crystal & theory & remark & threshold voltage shift [V] \\
\hline
a-SiO$_2$/(Nb,Gd)O$_x$/a-HfO$_2$ (Nb:Gd = 75:25 in the interlayer) & ML-r²SCAN & a learned potential made the glass; this method failed a lab check; the HfO2 is largely crystalline & -0.19 \\
SiO$_2$/HfO$_2$ (amorphous, oxide dipole layer with Dy/Ti = 50/50, Dy + Ti dose: 3.6×10¹⁴ atoms/cm²) & ML-r²SCAN & a learned potential made the glass; this method failed a lab check; the HfO2 is largely crystalline & -0.19 \\